Surrogate-model predictions for possibly hypothetical materials

Formula & Space group & Functional & Remark & Result \\
\hline
InGa9Bi3AsSe3O18 & P21/c & ML-r²SCAN & - & electron band mass 0.54 m_e \\
RbGaS2 (rubidium gallium sulfide) & C2/c & ML-r2SCAN+rVV10 & - & predicted electronic band gap 3.43 eV \\
glassy B15Si79Zr6 & - & ML-r²SCAN & a learned potential made the glass & mass density 4.04 g cm⁻³ \\
Ba3Zr4Ti8Pb9O36 & Cm & ML-r²SCAN & without LO-TO splitting & highest phonon wavenumber at q = 0 (without LO–TO splitting) 805 1/cm \\
Al0.6875Ga0.3125As0.125P0.875/In0.1875Ga0.8125As0.1875P0.8125 heterostructure (substrate: GaAs(001)) & - & ML-HSE06+SOC & this method failed a lab check & conduction band lineup (In0.1875Ga0.8125As0.1875P0.8125 measured from Al0.6875Ga0.3125As0.125P0.875) 0.35 eV \\
ScZn12/Ga2AsSb(001) interface & - & ML-r²SCAN & - & areal energy density of the interface 0.58 J m⁻² \\
amorphous Nb67Te33 oxide & - & ML-r2SCAN+rVV10 & a learned potential made the glass & E_form -2.32 eV atom⁻¹ \\
K2LiAg3(CN)6 & P-31m & ML-r²SCAN & - & modulus of rigidity 6.3 GPa \\
Rb4Mn2PtO10 (rubidium manganese platinum oxide) & Cmce & ML-HSE06 & - & predicted electronic band gap 2.04 eV \\
cesium triborate & P212121 & ML-HSE06 & - & electronic contribution to the dielectric constant 2.36 \\
ScCr3O9 (scandium chromium oxide) & Cc & ML-r2SCAN+U & - & predicted electronic band gap 0.56 eV \\
SrZrO3/PbHfO3 heterostructure (substrate: K0.5Ag0.5TaO3(001)) & - & an ML model of a dielectric-dependent hybrid+SOC & this method failed a lab check & conduction band lineup (PbHfO3 measured from SrZrO3) -1.57 eV \\